A niobium dopant on a titanium site (Nb_Ti) in ZnTiO3 (R-3, No. 148) was studied in ML-DD-RSH-CAM (remark: further charges may be stable), where its (1+/0) donor level above the valence band equals 4.64 eV.
Within ML-r²SCAN, Mn9Co8NiMg18 (C2/m, No. 12) is found to have a modulus of rigidity of 44.4 GPa.
the VSi-terminated V3Si(001)–Cr(110) interface was studied in ML-r²SCAN+rVV10 (remark: this method failed a lab check), where its ideal work of separation (W_sep) equals 4.31 J m-2.
Within ML-r²SCAN on a learned potential's paths, vacancy-mediated manganese self-diffusion in Mn2AlGe (Imm2, No. 44) (path: the easiest) is found to have a migration energy of 1.01 eV.
Within ML-HSE06, a carbon-on-praseodymium antisite in C₁₀H₁₃O₁₁Pr (P1̄) (remark: further charges may be stable; 4f levels left out) is found to have a (1+/0) donor level above the valence band of 1.63 eV.
Within ML-r²SCAN, TlSeO3 (P21/c) is found to have a CBM effective mass of 1.29 m_0.
Within ML-r²SCAN, ZrNi2Si2 on BeTe(110) is found to have an interfacial energy γ of 1.23 J m-2.
Zn4PSe2I(101) (I-42m, No. 121) was studied in ML-r²SCAN, where its surface formation energy equals 0.43 J m-2.
La5ScMg6 (P4mm, No. 99) was studied in ML-r²SCAN, where its modulus of rigidity equals 20.5 GPa.
Antisite zinc on the aluminum sublattice (Zn_Al) in PbZn7Al16O32 (P-43m, No. 215) (growth conditions giving the lowest defect formation energy) was studied in ML-r²SCAN with HSE06 band edges (remark: further charges may be stable), where its formation energy with the Fermi level at midgap equals -0.31 eV.
A dysprosium dopant on a zirconium site (Dy_Zr) in ordered CaZr0.5Ti0.5SiO5 (P-1, No. 2) was studied in ML-r²SCAN with HSE06 band edges (remark: further charges may be stable; 4f levels left out), where its (0/1−) acceptor level above the valence band equals 1.24 eV.
AlVWO6 (P4_2nm, No. 102) was studied in ML-HSE06, where its clamped-ion dielectric permittivity ε(∞) equals 5.21.
Al0.25Ga0.75As/Cd0.3125Mg0.6875S on GaAs(001) was studied in ML-HSE06+SOC (remark: this method failed a lab check), where its valence band offset ΔEv (positive if lower in Cd0.3125Mg0.6875S) equals 2.03 eV.
Within ML-r²SCAN, BaSrPdPt (Amm2, No. 38) is found to have a Drude plasma energy ħΩ_p of 0.99 eV.
Within ML-r²SCAN, ordered Cs1.5Li0.5CrF5(111) (Fm-3m, No. 225) is found to have an ionization potential of 4.41 eV.
HfSe2 monolayer/Cd(10-10) was studied in ML-r²SCAN+rVV10, where its ideal work of separation (unrelaxed) equals 0.43 J m-2.
the interface of Al0.9375Ga0.0625As0.375P0.625 with GaP, strained to GaAs (110) was studied in ML-HSE06+SOC (remark: this method failed a lab check), where its valence band offset ΔEv (positive if lower in GaP) equals -0.40 eV.
Within ML-r²SCAN, Ba3ZnIn4(001) (Pmmn, No. 59) is found to have a r2SCAN-calculated oxygen adsorption energy ΔE_O of -1.23 eV.
In4Si4AgSbTeO20 (P212121) (at 300 K) was studied in ML-r²SCAN, where its lattice contribution to thermal conductivity in the isotopically pure limit equals 1.91 W/(m K).
amorphous As27Se73 was studied in ML-r²SCAN+rVV10 (remark: a learned potential made the glass), where its Young's modulus E equals 13.5 GPa.
Within ML-r²SCAN, amorphous Zr0.53La0.37Ti0.1O1.815 (remark: a learned potential made the glass) is found to have a total dielectric constant (electronic + ionic) of 24.3.
Within ML-r²SCAN+rVV10, B2 YAg(110) deposited on fcc Au(111) (remark: this method failed a lab check) is found to have a separation work of 2.94 J m-2.
Within ML-r²SCAN, HfGe2 on GaAs(001) is found to have an interfacial energy γ of 0.23 J m-2.
SrGeN2 (Cmce) was studied in ML-r²SCAN, where its static k value equals 16.4.
Within ML-r²SCAN+rVV10 with HSE06 band edges, the YVO4(110)–Pb(001) interface is found to have a Schottky barrier height for electrons of 0.28 eV.
Within ML-r²SCAN+rVV10, amorphous Hf0.55La0.45OxNy (N/(N+O) = 0.22) (remark: a learned potential made the glass) is found to have a mass density of 7.96 g/cm^3.
Within ML-r²SCAN, Li2CaNb4O8 (P2/m) is found to have a static k value of 15.2.
Si2O3Cl2 (I-42d, No. 122) was studied in ML-r²SCAN+rVV10, where its ΔEf equals -2.50 eV per atom.
a Nb3Sb contact on Ge(001) was studied in ML-r²SCAN, where its interfacial energy γ equals 0.82 J m-2.
Within ML-r²SCAN+rVV10 with HSE06 band edges, the hexagonal Ru(10-10)/orthorhombic Ba2ZnBi2(010) interface (remark: this method failed a lab check) is found to have a Schottky barrier height for electrons of 0.03 eV.
Within ML-r²SCAN, LiCuZrSe3 (Cmcm, No. 63) is found to have a high-frequency dielectric constant ε∞ (r2SCAN) of 10.9.
The Sb–Rb antisite pair in Rb3GaSb2 (Ibam, No. 72) (charge: 0) was studied in ML-r²SCAN+rVV10, where its formation energy of a close antisite pair equals 2.63 eV.